Approximate values from a learned model for real and hypothetical materials.

Nb (110)/1L-GaS by ML-r²SCAN+rVV10 → work per unit area to rigidly separate the interface 4.65 J/m²
monolayer MoS2 on Ru(0001) by ML-r²SCAN+rVV10 → work per unit area to rigidly separate the interface 1.71 J/m²
1T-TaS2/1L-GeS by ML-r²SCAN+rVV10 → work per unit area to rigidly separate the interface 0.33 J/m²
Ta (100)/1L-GeSe by ML-r²SCAN+rVV10 → work per unit area to rigidly separate the interface 5.35 J/m²
monolayer MoSi2N4 on Nb(110) by ML-r²SCAN+rVV10 → work per unit area to rigidly separate the interface 0.49 J/m²
RuAl (110)/1L-PdSe2 by ML-r²SCAN+rVV10 → work per unit area to rigidly separate the interface 3.59 J/m²
AuIn2 (111)/1L-MoSi2N4 by ML-r²SCAN+rVV10 → work per unit area to rigidly separate the interface 0.29 J/m²
Ir (100)/1L-ZrNCl by ML-r²SCAN+rVV10 → work per unit area to rigidly separate the interface 0.42 J/m²
Mo (111)/1L-α-In2Se3 (tetrahedral In down) by ML-r²SCAN+rVV10 → work per unit area to rigidly separate the interface 4.82 J/m²
Pd (111)/1L-MoSi2N4 by ML-r²SCAN+rVV10 → work per unit area to rigidly separate the interface 0.61 J/m²
monolayer PbI2 on Mg(10-10) by ML-r²SCAN+rVV10 → work per unit area to rigidly separate the interface 0.21 J/m²
Zn (0001)/1L-ZrSe2 by ML-r²SCAN+rVV10 → work per unit area to rigidly separate the interface 0.56 J/m²